Machine-learning estimates, not calculations

Formula	Symmetry	System	Theory	Remark	Result
zircon (ZrSiO4)	-	arsenic–vacancy complex (AsO–VZr)	ML-predicted HSE06 hybrid DFT	shallow levels aren't counted	trap level Et − Ev (+/−) 2.64 eV
monoclinic ZrO2	P2_1/c, monoclinic	antimony–fluorine complex (Sb_{Zr}–F_{i})	estimated HSE06 hybrid DFT	shallow levels aren't counted	trap level Et − Ev (2+/+) 0.33 eV
rutile SnO2	-	complex of carbon replacing oxygen and interstitial vanadium	ML-predicted HSE06 hybrid DFT	shallow levels aren't counted	trap level Et − Ev (+/−) 2.81 eV
GaP	-	hafnium–fluorine complex (Hf_{Ga}–F_{i})	estimated HSE06 hybrid DFT	shallow levels aren't counted	trap level Et − Ev (2+/0) 0.03 eV
baddeleyite-type HfO2	-	sulfur–carbon complex (S_{O}–C_{i})	ML-HSE06 hybrid DFT	shallow levels aren't counted	trap level Et − Ev (6+/4+) 1.05 eV
ZnGaInO4	P2/m, monoclinic	lanthanum–tellurium complex (LaGa–TeO), alloy with ordered site occupancy	estimated HSE06 hybrid DFT	shallow levels aren't counted	trap level Et − Ev (5+/4+) 0.12 eV
2H-MoS2	P63/mmc	interstitial Be next to interstitial Cl	surrogate HSE06 hybrid DFT	shallow levels aren't counted	trap level Et − Ev (2+/+) 0.17 eV
beta-Si3N4	-	arsenic–potassium complex (As_{N}–K_{i})	estimated HSE06 hybrid DFT	shallow levels aren't counted	trap level Et − Ev (2+/+) 0.52 eV
wurtzite GaN	P63mc	Cu on Ga's site next to interstitial Cu	surrogate HSE06 hybrid DFT	shallow levels aren't counted	trap level Et − Ev (+/0) 0.44 eV
sapphire (Al2O3)	-	fluorine–nickel complex (F_{O}–Ni_{i})	surrogate HSE06 hybrid DFT	shallow levels aren't counted	trap level Et − Ev (3+/2+) 2.33 eV
wurtzite AlN	P63mc	C on Al's site next to In on Al's site	ML-estimated HSE06 hybrid DFT	shallow levels aren't counted	trap level Et − Ev (2+/+) 0.34 eV
GaAs	-	indium–sodium complex (InGa–NaGa)	ML-HSE06 hybrid DFT	shallow levels aren't counted	trap level Et − Ev (−/2−) 0.35 eV